Estimated by a model fitted to DFT

Crystal & Theory & Remark & Work of separation [J/m²] \\
\hline
P-6m2 WN(10-12) on Fm-3m ScSe(100) & ML-estimated r2SCAN+rVV10 & - & 2.47 \\
I41/amd Sn(100) on Fm-3m Ba2MgWO6(111) & ML-estimated r2SCAN+rVV10 & this method failed a lab check: work of separation & 0.8 \\
B3 AlSb(110) on top of tetragonal Th2N2Te(103) & ML-estimated r2SCAN+rVV10 & - & 0.96 \\
P6222 NbGe2(10-10) on F-43m BeTe(110) & ML-estimated r2SCAN+rVV10 & this method failed a lab check: work of separation & 1.18 \\
tetragonal Ba2CaWO6(001) on top of orthorhombic SrHfO3(101) & ML-estimated r2SCAN+rVV10 & - & 2.72 \\
hexagonal ZrB2(0001) on top of tetragonal Sr2TiO4(110) & ML-estimated r2SCAN+rVV10 & this method failed a lab check: work of separation & 1.83 \\
tetragonal Cu2ZnGeSe4(001) on top of orthorhombic Bi2TeO6(010) & ML-estimated r2SCAN+rVV10 & - & 0.82 \\
P4/nmm PaAs2(001) on P-3m1 Ba3MgNb2O9(01-11) & ML-estimated r2SCAN+rVV10 & this method failed a lab check: work of separation & 1.34 \\